Surrogate-model predictions

Al (111) on a SnSe (010) (Cmcm) substrate by ML-r2SCAN+rVV10 (remark: this method failed a lab check: work of separation) → ideal work of separation (W_sep) 0.7 J m⁻²
PdCu3 (110) on an YTaO4 (001) substrate by ML-r2SCAN+rVV10 (remark: this method failed a lab check: work of separation) → ideal work of separation (W_sep) 1.2 J m⁻²
Ru7B3 (0001) on a Pt (111) substrate by ML-r2SCAN+rVV10 → ideal work of separation (W_sep) 4.6 J m⁻²
SrS (100) on a CuCrO2 (1-102) substrate by ML-r2SCAN+rVV10 → ideal work of separation (W_sep) 0.8 J m⁻²
Pnma CaH2(100) on R-3c GaF3(10-14) by ML-r2SCAN+rVV10 → ideal work of separation (W_sep) 2 J m⁻²
YSi (001) on a ZnSe (110) substrate by ML-r2SCAN+rVV10 (remark: this method failed a lab check: work of separation) → ideal work of separation (W_sep) 1 J m⁻²
V3Sb (100) on a Ti5Se4 (110) substrate by ML-r2SCAN+rVV10 → ideal work of separation (W_sep) 1.8 J m⁻²
BaMoO3 (100) on a Bi2O2Se (103) substrate by ML-r2SCAN+rVV10 (remark: this method failed a lab check: work of separation) → ideal work of separation (W_sep) 1.6 J m⁻²
Ac (110) on a CoB (210) substrate by ML-r2SCAN+rVV10 → ideal work of separation (W_sep) 2.9 J m⁻²
Sb(0001) on MoN-ended MoN(11−20) (δ-MoN structure) by ML-r2SCAN+rVV10 (remark: this method has passed no lab check, and failed one on pairs that react) → separation work 1.3 J m⁻²
SiC2N4 (110) on a NaCl (110) substrate by ML-r2SCAN+rVV10 → ideal work of separation (W_sep) 0.4 J m⁻²
TaO2 (110) on a LiTl (110) substrate by ML-r2SCAN+rVV10 → ideal work of separation (W_sep) 1.1 J m⁻²
BP (110) on an InI (010) substrate by ML-r2SCAN+rVV10 → ideal work of separation (W_sep) 0.8 J m⁻²
Pm-3n V3Sn(100) on I-4 ZnIn2Se4(001) by ML-r2SCAN+rVV10 (remark: this method failed a lab check: work of separation) → ideal work of separation (W_sep) 2.3 J m⁻²
Fd-3m NdMg2(110) on P4/mmm MnPt(001) by ML-r2SCAN+rVV10 → ideal work of separation (W_sep) 2.9 J m⁻²
Au (100) on a Cs2PbCl6 (100) substrate by ML-r2SCAN+rVV10 (remark: this method failed a lab check: work of separation) → ideal work of separation (W_sep) 0.3 J m⁻²